Surrogate-model predictions

film of rhombohedral Ga$_{2}$O$_{3}$(01$\bar{1}$2) on tetragonal ScPO$_{4}$(110); estimated r2SCAN+rVV10; interfacial work of separation: 0.99 J m-2